Values estimated by a neural network for possibly hypothetical materials (not calculations):

Calculations on Zn4B6O12Te (100) in I-43m with ML-r2SCAN yield an ionisation energy of 6.60 eV. Calculations on YMn4In3B4O20 (001) in P212121 with ML-r2SCAN yield an ionisation energy of 6.61 eV. With ML-r2SCAN+U, we obtain for MgV2CoCuO7 (31-42) in R-3 an ionisation energy of 5.26 eV. With ML-r2SCAN, we obtain for KCsZnSiTe4 (010) in I222 an ionisation energy of 3.84 eV. With ML-r2SCAN, we obtain for a (10-10) slab of sodium calcium oxide NaCaO2 in P63 an ionisation energy of 3.07 eV. With ML-r2SCAN, we obtain for the (11-1) surface of La2Sn2O7 in C2/c an ionisation energy of 6.17 eV. Calculations on the (10-12) surface of RbNa3Li4(O2)4 in P-3m1 with ML-r2SCAN yield an ionisation energy of 2.77 eV. Calculations on the (010) surface of SiO(SO3) in P21/c with ML-r2SCAN yield an ionisation energy of 7.34 eV. Calculations on the (110) surface of Sb(LiCO2)(SO4)·Li2O in P41 with ML-r2SCAN+rVV10 yield an ionisation energy of 6.37 eV. With ML-r2SCAN, we obtain for Rb2Ge2Se5 (100) in C2/c an ionisation energy of 5.20 eV. With ML-r2SCAN, we obtain for Mg3SeS2 (010) in Cc an ionisation energy of 6.57 eV. With ML-r2SCAN+rVV10, we obtain for SbGaS (20-3) in C2/m an ionisation energy of 5.28 eV. Calculations on the (001) surface of RbPt(SO4)2 in P-1 with ML-r2SCAN yield an ionisation energy of 5.82 eV. Calculations on a (001) slab of potassium silver sulfide KAgS in Cmcm with ML-r2SCAN+rVV10 yield an ionisation energy of 4.40 eV. Calculations on the (100) surface of BiVO(PO4) in P-1 with ML-r2SCAN+U+rVV10 yield an ionisation energy of 3.71 eV. Calculations on Si3Ge2C5 (112) in I-4m2 with ML-r2SCAN yield an ionisation energy of 5.54 eV. With ML-r2SCAN, we obtain for BaMg2GeS4 (10-12) in P3121 an ionisation energy of 4.72 eV. With ML-r2SCAN, we obtain for a (211) slab of yttrium cadmium sulfide Y2CdS4 in Fd-3m an ionisation energy of 5.30 eV. Calculations on the (001) surface of ZnGa4O7 in C2/c with ML-r2SCAN+rVV10 yield an ionisation energy of 7.25 eV. Calculations on MgAl2SiC3 (100) in Pmn21 with ML-r2SCAN yield an ionisation energy of 3.71 eV. With ML-r2SCAN, we obtain for the (101) surface of Cr2TiO8 in C2/c an ionisation energy of 8.68 eV. With ML-r2SCAN+U, we obtain for the (11-1) surface of Ti3(TaO4)2 in P21/c an ionisation energy of 3.88 eV. With ML-r2SCAN, we obtain for the (001) surface of InTa3O9 in Pnma an ionisation energy of 7.20 eV. With ML-r2SCAN, we obtain for the (10-10) surface of Sr3ZrAl2ZnN6 in P61 an ionisation energy of 2.94 eV. Calculations on Cu(NH3)Cl (211) in I213 with ML-r2SCAN+rVV10 yield an ionisation energy of 4.57 eV. Calculations on CaNi2(NbO4)2 (011) in P21/c with ML-r2SCAN+U+rVV10 yield an ionisation energy of 6.10 eV. Calculations on Tl2CN2 (20-3) in P-1 with ML-r2SCAN+rVV10 yield an ionisation energy of 4.68 eV. With ML-r2SCAN, we obtain for KCaHF2 (010) in Pnma an ionisation energy of 4.92 eV. Calculations on a (010) slab of strontium gallium telluride SrGa2Te4 in Cccm with ML-r2SCAN yield an ionisation energy of 4.21 eV. Calculations on the (100) surface of ZnO in P42/mnm with ML-r2SCAN yield an ionisation energy of 5.97 eV. With ML-r2SCAN+rVV10, we obtain for Ag2HgSiTeS3 (001) in Cm an ionisation energy of 5.12 eV. Calculations on Ti3CrSO8 (100) in I41md with ML-r2SCAN+U yield an ionisation energy of 6.41 eV.